# Predictions of a model fitted to DFT (not simulated directly)

| formula | space group | method | result |
|---|---|---|---|
| monoclinic C2H6FCuSe | No. 14 | ML-r²SCAN | r2SCAN gap without the coupling 2.77 eV |
| tetragonal MgGe2Se4 | No. 111 | ML-r²SCAN+rVV10 | daylight through a 10 nm film 71.0 % |
| tetragonal YB4 | No. 127 | ML-r²SCAN | interband ε2 (3 eV) 7.47 |
| tetragonal C3TiSn4O12 | No. 121 | ML-r²SCANh, of the electrons alone, at long wavelengths | refractive index 2.02 |